| crystal | symmetry | system | theory | result |
|---|---|---|---|---|
| (0 0 1)-oriented Tb6SbAsSe2S2 surface | No. 69 | - | ML-DFT (r2SCAN) | N adsorption energy (r2SCAN) 0.01 eV |
| (10-10)-oriented MgTaN2 surface | No. 194 | - | ML-RPBE | E_ads(H) from RPBE -0.77 eV |
| (1 1 2)-oriented FrLiPbO3 surface | No. 11 | - | an ML model of the study of adsorption in HSE06+D4 (starting from r2SCAN's structures) | HSE06-D4 adsorption energy of NH3 -1.15 eV |
| Gd3O4 | P21/c | (10-1) surface | ML-DFT (r2SCAN) | E_ads of OOH (r2SCAN) 1.39 eV |
| (1 0 0)-oriented Sc2Dy3Hg2C4 surface | No. 38 | - | ML-BEEF-vdW, on RPBE's structures | energy of adsorption E_ad of hydrogen at the BEEF-vdW level -0.78 eV |
| (0 0 1)-oriented Tl32GeSb30Te surface | No. 8 | - | ML-RPBE | E_ads(N) from RPBE 1.37 eV |
| (1 0 0)-oriented ErFe4Sn2 surface | No. 58 | - | an ML model of the study of adsorption in HSE06 (starting from r2SCAN's structures) | HSE06-calculated hydrogen adsorption energy ΔE_H -0.88 eV |
| (1 0 0)-oriented MgIn2Ga4 surface | No. 65 | - | ML-RPBE | E_ads(N) from RPBE 0.43 eV |
| Hf3Ir2Zn | P4/mmm | (110) surface | an ML model of the study of adsorption in HSE06 (starting from r2SCAN's structures) | NH3 adsorption energy (HSE06) -1.16 eV |
| (2 0 1)-oriented Al5Fe9Ni5Pd6 surface | No. 198 | - | ML-RPBE | E_ads(O) from RPBE -0.74 eV |
| (1 0 0)-oriented Pd4AgBi surface | No. 12 | - | ML-RPBE | ΔE_COOH* (RPBE) -0.23 eV |
| (1 1 0)-oriented Y4Ni3Zn surface | No. 25 | - | ML-DFT (r2SCAN) | E_ads of HCOO (r2SCAN) -3.78 eV |
| Ru3Ir2Ge4Al | C2/m | (30-1) surface | ML-RPBE | E_ads(H) from RPBE -0.46 eV |
| (1 0 0)-oriented Y5S7 surface | No. 12 | - | ML-RPBE | ΔE_OH* (RPBE) -1.81 eV |
| (0 0 1)-oriented BiScSe3 surface | No. 62 | - | an ML model of the study of adsorption in HSE06 (starting from r2SCAN+rVV10's structures) | H2O adsorption energy (HSE06) -0.45 eV |
| (0 0 1)-oriented TaTiMnTe3Se2 surface | No. 10 | - | an ML model of the study of adsorption in HSE06+D4 (starting from r2SCAN+rVV10's structures) | HSE06+D4 adsorption energy of sulfur 0.46 eV |
| Y6Pd2Al | Immm | (015) surface | ML-DFT (r2SCAN) | O adsorption energy (r2SCAN) -3.88 eV |
| (2 1 1)-oriented MgZr6In surface | No. 200 | - | ML-RPBE | ΔE_CH3* (RPBE) -0.04 eV |
| (1 0 0)-oriented MgSc2AlGeN5 surface | No. 1 | - | ML-RPBE | E_ads(O) from RPBE 0.58 eV |
| Ta4VTe8 | P63/mmc | (10-12) surface | ML-RPBE | E_ads(H) from RPBE -0.31 eV |
| Sc2WN4 | Imma | (101) surface | an ML model of the study of adsorption in HSE06+D4 (starting from r2SCAN's structures) | HSE06+D4 adsorption energy of sulfur -1.17 eV |
| Fe2CoSi | F-43m | (110) surface | ML-RPBE | E_ads(H) from RPBE -0.67 eV |
| (10-10)-oriented Si3MnO6 surface | No. 148 | - | ML-RPBE | E_ads(O) from RPBE 0.29 eV |
| (21-30)-oriented ScPd5 surface | No. 191 | - | ML-RPBE | ΔE_CO* (RPBE) -1.57 eV |